Estimated by a model fitted to DFT

When the ($\mathrm{V_{Ti}}$–$\mathrm{W_{Ti}}$) defect complex in rutile (titania) is calculated with surrogate HSE06, the binding energy (positive if they attract) (between neutral defects) is 3.58 eV.
We ran ML-predicted HSE06 on Ca on Mg's site next to interstitial O in MgO in Fm-3m and found that its binding energy (positive if they attract) (Ca_Mg(0) + O_i(+2) → Ca_Mg–O_i(+2)) is 0.34 eV.
When the ($\mathrm{Y_{Hf}}$–$\mathrm{Ge_{Hf}}$) defect complex in HZO in Pc, No. 7 (alloy with ordered site occupancy) is calculated with ML-HSE06, the binding energy (positive if they attract) (Ge_Hf(+1) + Y_Hf(0) → Ge_Hf–Y_Hf(+1)) is 0.39 eV.
We ran ML-predicted HSE06 on the ($\mathrm{Co_{i}}$–$\mathrm{C_{O}}$) defect complex in monoclinic zirconium oxide in P2$_1$/c, No. 14 and found that its binding energy (positive if they attract) (C_O(+3) + Co_i(+2) → C_O–Co_i(+5)) is -0.14 eV.
We ran ML-estimated HSE06 on the ($\mathrm{O_{N}}$–$\mathrm{Ge_{Si}}$) defect complex in sinoite (disilicon dinitride oxide) and found that its binding energy (positive if they attract) (Ge_Si(-2) + O_N(-1) → Ge_Si–O_N(-3)) is 0.14 eV.
We ran ML-estimated HSE06 on the ($\mathrm{P_{Ga}}$–$\mathrm{Ga_{O}}$) defect complex in β-gallia in C2/m, No. 12 and found that its binding energy (positive if they attract) (Fermi level at the conduction band's bottom) is 2.18 eV.
When F on N's site next to Zr on Ga's site in wurtzite GaN in P63mc is calculated with estimated HSE06, the binding energy (positive if they attract) (F_N(+2) + Zr_Ga(+1) → F_N–Zr_Ga(+3)) is -1.03 eV.
When the ($\mathrm{K_{i}}$–$\mathrm{Mg_{Al}}$) defect complex in theta-aluminium oxide in C2/m, No. 12 is calculated with ML-estimated HSE06, the binding energy (positive if they attract) (Mg_Al(-1) + K_i(+1) → Mg_Al–K_i(0)) is 0.8 eV.
When Ge on C's site next to Mn on C's site in C in Fd-3m is calculated with ML-estimated HSE06, the binding energy (positive if they attract) (Ge_C(0) + Mn_C(+2) → Ge_C–Mn_C(+2)) is -0.27 eV.
We ran ML-estimated HSE06 on the ($\mathrm{Si_{In}}$–$\mathrm{N_{O}}$) defect complex in IGZO in P2/m, No. 10 (alloy with ordered site occupancy) and found that its binding energy (positive if they attract) (N_O(+3) + Si_In(+1) → N_O–Si_In(+4)) is -0.13 eV.
We ran ML-HSE06 on the ($\mathrm{Te_{Ge}}$–$\mathrm{Al_{Ge}}$) defect complex in germanium and found that its binding energy (positive if they attract) (between neutral defects) is 1.59 eV.
We ran ML-HSE06 on the ($\mathrm{Si_{Cd}}$–$\mathrm{Ga_{Cd}}$) defect complex in cadmium telluride and found that its binding energy (positive if they attract) (Ga_Cd(+1) + Si_Cd(0) → Ga_Cd–Si_Cd(+1)) is 0.21 eV.
When the ($\mathrm{Sc_{Hf}}$–$\mathrm{Na_{Hf}}$) defect complex in hafnon (hafnium orthosilicate) is calculated with estimated HSE06, the binding energy (positive if they attract) (Na_Hf(-3) + Sc_Hf(-1) → Na_Hf–Sc_Hf(-4)) is -0.96 eV.
We ran ML-HSE06 on interstitial Cr next to interstitial H in diamond cubic Si in Fd-3m and found that its binding energy (positive if they attract) (Cr_i(+1) + H_i(0) → Cr_i–H_i(+1)) is 1.21 eV.
When a complex of the vanadium interstitial and an aluminum dopant on a silicon site in 4H-silicon carbide is calculated with ML-HSE06, the binding energy (positive if they attract) (Al_Si(-1) + vanadium_i(+3) → Al_Si–vanadium_i(+2)) is 1.85 eV.
When the ($\mathrm{Y_{Ca}}$–$\mathrm{In_{Ca}}$) defect complex in calcium fluoride in Fm$\bar{3}$m, No. 225 is calculated with ML-HSE06, the binding energy (positive if they attract) (Fermi level at mid-gap) is -0.29 eV.
When the ($\mathrm{In_{Al}}$–$\mathrm{Hf_{Al}}$) defect complex in aluminum nitride is calculated with surrogate HSE06, the binding energy (positive if they attract) (Hf_Al(0) + In_Al(0) → Hf_Al–In_Al(0)) is 0.14 eV.
When Mg on In's site next to interstitial O in bixbyite In2O3 in Ia-3 is calculated with ML-predicted HSE06, the binding energy (positive if they attract) (between neutral defects) is 1.4 eV.
We ran surrogate HSE06 on the ($\mathrm{Na_{i}}$–$\mathrm{Ga_{O}}$) defect complex in tetragonal germanium oxide and found that its binding energy (positive if they attract) (Fermi level at the conduction band's bottom) is 0.75 eV.
We ran estimated HSE06 on the ($\mathrm{V_{Hf}}$–$\mathrm{V_{Hf}}$) defect complex in ferroelectric orthorhombic hafnium dioxide and found that its binding energy (positive if they attract) (between neutral defects) is 1.51 eV.
When the ($\mathrm{F_{i}}$–$\mathrm{Cd_{Si}}$) defect complex in alpha-quartz silicon dioxide in P3$_2$21, No. 154 is calculated with ML-HSE06, the binding energy (positive if they attract) (Fermi level at the valence band's top) is 0.58 eV.
When As on Si's site next to In on Si's site in zinc-blende SiGe in F-43m (an ordered alloy) is calculated with ML-HSE06, the binding energy (positive if they attract) (As_Si(+1) + In_Si(-1) → As_Si–In_Si(0)) is 0.29 eV.
When the ($\mathrm{Na_{Ga}}$–$\mathrm{In_{Ga}}$) defect complex in gallium(III) arsenide is calculated with estimated HSE06, the binding energy (positive if they attract) (In_Ga(0) + Na_Ga(0) → In_Ga–Na_Ga(0)) is 0.06 eV.
We ran ML-predicted HSE06 on Ag on B's site next to Na on B's site in BN in F-43m and found that its binding energy (positive if they attract) (Ag_B(+1) + Na_B(+1) → Ag_B–Na_B(+2)) is 1.69 eV.
We ran estimated HSE06 on the ($\mathrm{W_{In}}$–$\mathrm{Ga_{P}}$) defect complex in indium(III) phosphide and found that its binding energy (positive if they attract) (Fermi level at mid-gap) is 1.88 eV.
When Be on Sn's site next to a vacancy of Sn in rutile SnO2 in P42/mnm is calculated with ML-predicted HSE06, the binding energy (positive if they attract) (Be_Sn(+1) + v_Sn(0) → Be_Sn–v_Sn(+1)) is 1.97 eV.
We ran surrogate HSE06 on the ($\mathrm{Sc_{La}}$–$\mathrm{Sc_{La}}$) defect complex in rhombohedral perovskite lanthanum aluminum oxide and found that its binding energy (positive if they attract) (Sc_La(+1) + Sc_La(+1) → Sc_La–Sc_La(+2)) is 0.25 eV.
We ran surrogate HSE06 on the ($\mathrm{Ni_{i}}$–$\mathrm{Zr_{Zn}}$) defect complex in zinc(II) oxide and found that its binding energy (positive if they attract) (Zr_Zn(+2) + Ni_i(+1) → Zr_Zn–Ni_i(+3)) is -1.13 eV.
We ran surrogate HSE06 on the ($\mathrm{La_{W}}$–$\mathrm{Cd_{W}}$) defect complex in 2H-tungsten diselenide in P6$_3$/mmc, No. 194 and found that its binding energy (positive if they attract) (Cd_W(0) + La_W(0) → Cd_W–La_W(0)) is 1.11 eV.
We ran estimated HSE06 on the ($\mathrm{K_{i}}$–$\mathrm{Ag_{Zn}}$) defect complex in zinc-blende ZnS and found that its binding energy (positive if they attract) (between neutral defects) is 3.48 eV.
We ran estimated HSE06 on the ($\mathrm{Mn_{i}}$–$\mathrm{Mn_{i}}$) defect complex in molybdenite (molybdenum(IV) sulfide) in P6$_3$/mmc, No. 194 and found that its binding energy (positive if they attract) (Mn_i(0) + Mn_i(+1) → Mn_i–Mn_i(+1)) is 0.77 eV.
We ran estimated HSE06 on a complex of the vanadium interstitial and a phosphorus dopant on a nitrogen site in beta-silicon nitride in P6$_3$/m, No. 176 and found that its binding energy (positive if they attract) (P_N(0) + vanadium_i(+1) → P_N–vanadium_i(+1)) is 0.7 eV.